| compound | symmetry | theory | result |
|---|---|---|---|
| CdZn4Te5 | I-4m2 | ML-r2SCAN+D4 | volume 29 Å3/atom |
| PdSn2 | Pnnm | ML-DFT-r2SCAN | imaginary part of the interband dielectric function at 5 eV 6.1 |